Q: What does ML-r2SCAN+rVV10 give for an AuSn (10-11)/AlInN2 (110) [wurtzite (10-10)] junction (remark: this method failed a lab check)?
A: The interfacial work of separation is 1.81 J/m^2.

Q: What does ML-r2SCAN+rVV10 give for a CrO2 (101)/Sr3P4 (100) junction (remark: this method failed a lab check)?
A: The interfacial work of separation is 1.97 J/m^2.

Q: What does ML-r2SCAN+rVV10 give for Pnma TiSi(001) on R-3 MgPdF6(0001) (remark: this method failed a lab check)?
A: The interfacial work of separation is 5.09 J/m^2.

Q: What does ML-r2SCAN+rVV10 give for Fm-3m Pt(100) on Pnnm InS(010) (remark: this method failed a lab check)?
A: The interfacial work of separation is 2.87 J/m^2.

Task: estimate the ML-r2SCAN+rVV10 result for P-3m1 MgCl2(0001) on Pnnm CaBr2(010) (remark: this method failed a lab check).
Answer: interfacial work of separation 0.12 J/m^2

Q: What does ML-r2SCAN+rVV10 give for P63/mmc CuS(0001) on I-42d CuGaSe2(101), fit 2 (remark: this method failed a lab check)?
A: The interfacial work of separation is 0.78 J/m^2.

Task: estimate the ML-r2SCAN+rVV10 result for an InP (100)/cubic ZnS (110) junction (remark: this method failed a lab check).
Answer: interfacial work of separation 0.69 J/m^2

Task: estimate the ML-r2SCAN+rVV10 result for R32 Ga7Te10(01-12) on Cmcm SrSn(010) (remark: this method failed a lab check).
Answer: interfacial work of separation 1.02 J/m^2

Q: What does ML-r2SCAN+rVV10 give for a Ti3SiC2 (0001)/Ag3Sn (100) junction (remark: this method failed a lab check)?
A: The interfacial work of separation is 3.37 J/m^2.

Task: estimate the ML-r2SCAN+rVV10 result for Cmcm ZrGe2(010) on R-3m Ca2AsI(10-14), fit 3 (remark: this method failed a lab check).
Answer: interfacial work of separation 1.04 J/m^2

Q: What does ML-r2SCAN+rVV10 give for a ZnSe (110)/VB2 (10-11) junction (remark: this method failed a lab check)?
A: The interfacial work of separation is 0.96 J/m^2.

Q: What does ML-r2SCAN+rVV10 give for a GaP (110)/AgAlSe2 (101) junction (remark: this method failed a lab check)?
A: The interfacial work of separation is 0.66 J/m^2.

Q: What does ML-r2SCAN+rVV10 give for Im-3m Na(110) on P63/mmc GaS(0001) (remark: this method failed a lab check)?
A: The interfacial work of separation is 0.38 J/m^2.

Q: What does ML-r2SCAN+rVV10 give for I41/amd Sn(100) on Fddd TiSi2(001) (remark: this method failed a lab check)?
A: The interfacial work of separation is 1.81 J/m^2.

Task: estimate the ML-r2SCAN+rVV10 result for a MgGeO3 (110)/Mn3Ga (001) junction (remark: this method failed a lab check).
Answer: interfacial work of separation 1.62 J/m^2

Q: What does ML-r2SCAN+rVV10 give for a Pb (110)/Nb3B4 (001) junction (remark: this method failed a lab check)?
A: The interfacial work of separation is 2.58 J/m^2.

Q: What does ML-r2SCAN+rVV10 give for a LaMg2 (100)/BeO (10-10) junction (remark: this method failed a lab check)?
A: The interfacial work of separation is 0.91 J/m^2.

Task: estimate the ML-r2SCAN+rVV10 result for a SrPd5 (10-10)/BaAl2O4 (10-10) junction, lattice match 2 (remark: this method failed a lab check).
Answer: interfacial work of separation 1.79 J/m^2

Q: What does ML-r2SCAN+rVV10 give for a CoAl (100)/Ni2B (101) junction, lattice match 4 (remark: this method failed a lab check)?
A: The interfacial work of separation is 5.48 J/m^2.

Q: What does ML-r2SCAN+rVV10 give for R-3m MoB2(10-14) on I41/amd GdVO4(110) (remark: this method failed a lab check)?
A: The interfacial work of separation is 1.26 J/m^2.

Q: What does ML-r2SCAN+rVV10 give for an InAs (110)/BAs (111)B junction (remark: this method failed a lab check)?
A: The interfacial work of separation is 1.21 J/m^2.

Task: estimate the ML-r2SCAN+rVV10 result for a BaB2Se6 (001)/trigonal SiO2 (01-11) junction (remark: this method failed a lab check).
Answer: interfacial work of separation 0.63 J/m^2

Q: What does ML-r2SCAN+rVV10 give for a CsH (100)/MgGeN2 (100) junction (remark: this method failed a lab check)?
A: The interfacial work of separation is 0.98 J/m^2.

Task: estimate the ML-r2SCAN+rVV10 result for an YSF (0001)/cubic HfO2 (111) junction (remark: this method failed a lab check).
Answer: interfacial work of separation 1.30 J/m^2

Task: estimate the ML-r2SCAN+rVV10 result for an AlInAs2 (100) [zincblende (110)]/monoclinic BiVO4 (110) junction (remark: this method failed a lab check).
Answer: interfacial work of separation 0.85 J/m^2

Task: estimate the ML-r2SCAN+rVV10 result for a Ca3SnO (110)/Ca4Sb2O (001) junction (remark: this method failed a lab check).
Answer: interfacial work of separation 0.76 J/m^2

Q: What does ML-r2SCAN+rVV10 give for a Sr2Nb2O7 (010)/PtO2 (100) junction (remark: this method failed a lab check)?
A: The interfacial work of separation is 1.02 J/m^2.

Task: estimate the ML-r2SCAN+rVV10 result for a RbO (001)/MoC (10-10) junction (remark: this method failed a lab check).
Answer: interfacial work of separation 0.70 J/m^2

Q: What does ML-r2SCAN+rVV10 give for a MoP (10-11)/La2SiO5 (10-1) junction (remark: this method failed a lab check)?
A: The interfacial work of separation is 1.20 J/m^2.

Task: estimate the ML-r2SCAN+rVV10 result for an AgAlSe2 (101)/Pt (111) junction (remark: this method failed a lab check).
Answer: interfacial work of separation 1.91 J/m^2

Q: What does ML-r2SCAN+rVV10 give for a MgCl2 (0001)/HfGeO4 (112) junction (remark: this method failed a lab check)?
A: The interfacial work of separation is 0.25 J/m^2.

Q: What does ML-r2SCAN+rVV10 give for a K2PtCl4 (201)/SrMoO4 (001) junction (remark: this method failed a lab check)?
A: The interfacial work of separation is 0.39 J/m^2.